Rough figures, taken from calculations and perturbed at random

MoS2, As interstitial, q = 0, bulk 2H, unpaired electrons: 1 by approximate r2SCAN (remark: r2SCAN's barrier changed by -0.16 eV from the smaller supercell to the larger, so it may not be converged in the cell's size; By r2SCAN's final energies the form with 3 unpaired electrons is 0.04 eV lower, but its own barrier failed a test) → kinetic barrier to long-range diffusion (within the (0 0 1) plane) 0.38 eV